Output of a DFT surrogate for real and hypothetical materials (not simulated directly):

1. trigonal Bi₄SiTe₇ in P-3m1: ML-r2SCAN and r2SCAN+rVV10 static k value 142
2. amorphous Si₃H (2.115 g/cm3): ML-r2SCAN+rVV10 (remark: a learned potential made the glass) Young's modulus 84 GPa
3. monoclinic IrSb₂O₅ in P2₁/c: ML-r²SCAN estimated bandgap energy 0.00 eV
4. cubic zinc ferrite (100)/rhombohedral KNdS₂(0001) interface: ML-r2SCAN+rVV10 with HSE06 band edges (remark: 4f levels left out) valence band discontinuity ΔEv (positive if higher in ZnFe₂O₄) -1.40 eV
5. (110)-oriented cubic CaRh₂In surface in Fm-3m: ML-r²SCAN vacuum work function 3.50 eV
6. (011)-oriented orthorhombic CsCdGaF₆ surface in Imma, from the bulk band edges: ML-HSE VBM depth below vacuum 8.77 eV
7. rhombohedral strontium nitride bromide (10-14) grown on hexagonal magnesium(10-11), lattice match 3: ML-r2SCAN+rVV10 (remark: this method failed a lab check) ideal work of separation (W_sep) 0.79 J/m2
8. In3CrF6 in R-3, (31-42) surface, from the bulk band edges: ML-r²SCAN VBM depth below vacuum 4.65 eV
9. trigonal NaCaAt₃ in P-31m: ML-r²SCAN r2SCAN-calculated ε_inf 3.80
10. monoclinic KYbCl₄ in P2/c: ML-r2SCAN+rVV10 formation energy -2.40 eV/atom
11. monoclinic La₂HfPa₁₄Ru₆O₄₀ in P2₁: ML-r²SCAN electron effective mass 13.2 m_e
12. orthorhombic MgCo₅Zn₂ in Immm: ML-r²SCAN bare plasma frequency ωpl 5.36 eV
13. amorphous Hf60Al32Ti8 oxide: ML-r2SCAN+rVV10 (remark: a learned potential made the glass) mass density ρm 7.46 g/cm^3
14. tetragonal TiTa₅Mn₁₂ in I4/mmm: ML-r²SCAN formation energy -0.04 eV/atom
15. GaAs0.125P0.5625Sb0.3125/Sn on ZnSe(001): ML-HSE06 + spin-orbit coupling (remark: this method failed a lab check) valence band discontinuity ΔEv (positive if higher in GaAs₀.₁₂₅P₀.₅₆₂₅Sb₀.₃₁₂₅) -0.47 eV
16. BeGa2SnAs4 in I-42m: ML-DD-RSH-CAM with spin-orbit coupling estimated bandgap energy 1.23 eV